Estimates, from a fitted model

compound | ML-estimated refractive index
Ca0.95Sr0.05NdMnRuO6: 2.5
Tl2Ca2S3O12: 1.7
Ru3TiCa4O12: 2.6
NaPrS2O8: 1.7
NaCdCl3H4O2: 1.6
PdCoCl6: 2.4
YTlAsSnF13: 1.4
RbBi6BrO12: 2.3
WRb2SeO6: 1.8
CrSr2ClO3: 2.0
Ca2Cr3O12Rb2: 1.8
CsY(WO4)2 (C2/c): 2.0
Cs3ZnCl4.96F0.04: 1.6
Ca2RbV2O8: 1.8
Rb3Ca6BrO10: 1.8
Ca3O4P2Se4: 2.1
K2Ba(CO3)2: 1.6
CuH4Pb2Br2O4: 2.0
Fe2GeO5: 2.2
H8PtBr6N2 (No. 225): 2.0
Mn2H8N2Se3O12: 1.7
Al3CdBrF10: 1.4
SnBe2S4: 2.4
N2H8Cd2Cr3O12: 1.8
V1.98Cd0.02Cu2O7: 2.1
Rb2SeOF4: 1.4
MgCaGeO4: 1.7
SiGe6O8: 2.1
Li0.03Tl0.97TaS3: 3.1
Mg2TeCl2O3: 1.8
Cu3V6Mn2K2O21: 2.1
CeSiS4: 2.3